Estimated by a model fitted to DFT

InP(110)/PbTe(110); ML-r2SCAN+rVV10; work of separation W_sep: 0.45 J/m^2
CuAl2(101)/Nb(110); ML-r2SCAN+rVV10; work of separation W_sep: 3.53 J/m^2
Ru(0001)/B(10-11); ML-r2SCAN+rVV10 (remark: this method failed a lab check: work of separation); work of separation W_sep: 4.35 J/m^2
Ru4Si3(001)/TiGa3(001); ML-r2SCAN+rVV10; work of separation W_sep: 3.77 J/m^2
Al(111)/CrB4(100); ML-r2SCAN+rVV10; work of separation W_sep: 3.97 J/m^2
Fm-3m ErAs(100) on I4/mcm Ta2B(001); ML-r2SCAN+rVV10; work of separation W_sep: 3.04 J/m^2
P-6m2 MoC(11-20) on P42/mnm RuO2(100); ML-r2SCAN+rVV10; work of separation W_sep: 3.3 J/m^2
HfMo2(100)/Cs2O(0001); ML-r2SCAN+rVV10 (remark: this method failed a lab check: work of separation); work of separation W_sep: 0.68 J/m^2
CoSi2(110)/CuAlS2(103); ML-r2SCAN+rVV10 (remark: this method failed a lab check: work of separation); work of separation W_sep: 1.6 J/m^2
Hf3Ge2(100)/YZn(100); ML-r2SCAN+rVV10; work of separation W_sep: 3.21 J/m^2
Pm-3m TlCl(100) on R-3m RbNdO2(0001); ML-r2SCAN+rVV10; work of separation W_sep: 0.44 J/m^2
Au(111)/AlN(0001)A; ML-r2SCAN+rVV10 (remark: this method failed a lab check: work of separation); work of separation W_sep: 1.67 J/m^2